Surrogate-model predictions

ML-estimated HSE06 run on monoclinic ZrO2 (space group P21/c), Se_O-Y_Zr complex (remark: shallow levels aren't counted) finished: thermodynamic +1/-1 level above the valence band = 1.94 eV
ML-estimated HSE06 run on cubic BN, substitutional As on the N site in the first coordination shell of one F atom in place of a host N atom (remark: shallow levels aren't counted) finished: transition level for 0/-2 relative to the VBM = 5.42 eV
ML-predicted HSE06 run on α-quartz SiO2, Ag_Si-Cu_Si pair (remark: shallow levels aren't counted) finished: -4/-5 thermodynamic level (from VBM) = 5.06 eV
ML-predicted HSE06 run on rock-salt MgO, nearest-neighbor pair of interstitial Cr and substitutional C on the O sublattice (remark: shallow levels aren't counted) finished: +5/+4 ionization level above the VBM = 0.89 eV
surrogate HSE06 run on bixbyite In2O3 (space group Ia-3), Sc-on-In substitution in the first coordination shell of a single Mo atom replacing In (remark: shallow levels aren't counted) finished: +2/+1 ionization level above the VBM = 2.39 eV
estimated HSE06 run on β-Si3N4, Ag_Si-P_N pair (remark: shallow levels aren't counted) finished: E(0/-1) − E_VBM = 2.03 eV
ML-HSE06 run on anatase TiO2, C_O-N_i complex (remark: shallow levels aren't counted) finished: thermodynamic +5/+3 level above the valence band = 2.28 eV
ML-predicted HSE06 run on 3C-SiC (space group F-43m), extra Ni atom between lattice sites next to substitutional I on the C site (remark: shallow levels aren't counted) finished: +3/+2 charge-state transition energy above the VBM = 1.39 eV